Values estimated by a neural network for real and hypothetical materials (not simulated directly):

When the β-(In$_{x}$Ga$_{1-x}$)$_{2}$O$_{3}$ (x = 0.125)–β-Al$_{0.25}$In$_{0.5}$Ga$_{1.25}$O$_{3}$ heterointerface, pseudomorphic on β-Ga$_{2}$O$_{3}$(001) is calculated with an ML model of a dielectric-dependent hybrid with spin–orbit coupling (remark: this method failed a lab check), the hole barrier from β-In$_{0.25}$Ga$_{1.75}$O$_{3}$ into β-Al$_{0.25}$In$_{0.5}$Ga$_{1.25}$O$_{3}$ is -0.18 eV.